Estimates from a network trained on simulations

compound, symmetry, case, theory, remark, result
orthorhombic Ba₂₁Mg₃Ga₈S₃₂Br₈, Pnma, -, ML-r²SCAN+rVV10, -, compression modulus 41.6 GPa
monoclinic Ag₂Sc₂NpS₆, C2/m, -, ML-DFT (r2SCAN), -, ΔHf -1.52 eV per atom
monoclinic LaPtAu, C2/m, -, ML-DFT (r2SCAN), -, compression modulus 98 GPa
Si₀.₆₇C₀.₃₃ glass (2.199 g/cm3), -, -, ML-r²SCAN+rVV10, a learned potential made the glass, elastic modulus 126 GPa
"Ta₂O₅-SrO glass (49.6 mol% SrO, balance Ta₂O₅)", -, -, ML-r²SCAN+rVV10, a learned potential made the glass, density ρ 6.86 g/cm³
Pd₂Ga/Ga₂AsP(001) interface, -, -, ML-r²SCAN with HSE06 band edges, this method failed a lab check, n-type barrier height 1.22 eV
monoclinic Y₂Ag₂US₆, C2/m, -, ML-hybrid DFT (HSE06), -, estimated band gap 2.50 eV
Nb3PbSeI3Br3Cl4, P-1, -, ML-r²SCAN+rVV10, -, ΔHf -1.15 eV per atom
monoclinic Mg₂UN₃, C2/m, -, ML-DFT (r2SCAN), -, effective mass of electrons 3.1 m₀
ScV2B6, P6/mmm, (0001) surface, ML-DFT (r2SCAN), -, E_surf 3.40 J/m2
SbP2O6, Cmcm, -, ML-DFT (r2SCAN), -, ΔHf -1.92 eV per atom
As₆S₆₅Se₂₉ glass, -, -, ML-r²SCAN+rVV10, a learned potential made the glass, ΔE_form 0.08 eV per atom
P-3m1 MgO₂H₂(0001)/Fd-3m Si(111) interface, -, -, ML-r²SCAN+rVV10 with HSE06 band edges, -, Ev(MgO₂H₂) - Ev(Si) -0.70 eV
trigonal Sr₃FeMg₈(AsO₄)₈, P3, -, ML-PBE0, -, estimated band gap 4.00 eV
trigonal Ag₃Bi₂F₉, P321, -, ML-DFT (r2SCAN), -, effective mass of electrons 1.49 m₀
cubic Al₂SeSBr₂, Fm-3m, -, ML-r²SCAN+rVV10, -, effective mass of electrons 0.37 m₀
In0.875Ga0.125As0.8125Sb0.1875/GaAs0.125Sb0.875 on GaSb(110), -, -, ML-HSE06 + SOC, this method failed a lab check, Ev(In₀.₈₇₅Ga₀.₁₂₅As₀.₈₁₂₅Sb₀.₁₈₇₅) - Ev(GaAs₀.₁₂₅Sb₀.₈₇₅) -0.38 eV
Co₃Ag/a-SiO₂, -, -, ML-DFT (r2SCAN), a learned potential made the glass; this method failed a lab check, eWF 3.92 eV
F-43m ZnSe(110)/I-42d RhGaSe₂(110) interface, -, -, ML-r²SCAN+rVV10 with HSE06 band edges, -, Ev(ZnSe) - Ev(RhGaSe₂) -0.73 eV
triclinic Mg₂Cd(SeS₄)₂·2H₂O, P-1, (001) surface plane, ML-DFT (r2SCAN), -, valence band maximum below the vacuum level 5.78 eV
orthorhombic sulfur dioxide, P2₁2₁2₁, "N_O, under the most favorable growth conditions for the defect", ML-r²SCAN with HSE06 band edges, further charges may be stable, defect formation energy at mid-gap 2.59 eV
tetragonal Sc₄RuRhPb₂, P4/mmm, -, ML-DFT (r2SCAN), -, shear elastic modulus 29.7 GPa
cubic Na₃AsSe₃, P2₁3, temperature: 300, ML-r²SCAN+rVV10, -, "average LTC at 300 K excluding isotope scattering, from r2SCAN Boltzmann transport calculations 0.52 W/m·K"
β-AlIn0.5Ga0.5O3/β-Al0.5Ga1.5O3 on β-Al0.75Ga1.25O3(−201), -, -, an ML model of a dielectric-dependent hybrid + SOC, this method failed a lab check, Ec(β-Al₀.₅Ga₁.₅O₃) - Ec(β-AlIn₀.₅Ga₀.₅O₃) 0.15 eV
triclinic Fe₂OsAl₂Si₃, P-1, -, ML-DFT (r2SCAN), -, estimated band gap 0.50 eV
tetragonal Sr₂RuAgN, P4/mmm, "Vac_N×, N-rich", ML-r²SCANh, -, formation energy 3.53 eV
orthorhombic Ba₂Li₂LaNpN₆, Cmcm, -, ML-r²SCANh, -, optical permittivity ε_opt 6.96
triclinic Y₃TlTe₃Se₃O₉, P-1, -, ML-DFT (r2SCAN), -, εs 14.0
KMo2SbO6, Cm, -, ML-r²SCAN+rVV10, -, ΔHf -1.93 eV per atom
rhombohedral Zr₇Nb₁₂VC₁₆O₄, R-3m, -, ML-DFT (r2SCAN), -, plasma energy ħω_p 2.95 eV
monoclinic Sr₂SnSbP, P2₁/m, evaluated at temperature T = 300 K, ML-r²SCAN+rVV10, -, lattice thermal conductivity κ_pure of isotopically pure material 1.94 W/m·K
amorphous As16Ge22Ga62, -, -, ML-r²SCAN+D3, a learned potential made the glass, energy of formation per atom -0.35 eV per atom